Crystal & Symmetry & Functional & Formation energy per atom including spin-orbit coupling [eV per atom] \\
\hline
AuGaSn & P-1 & ML-DFT (r2SCAN) & -0.10 \\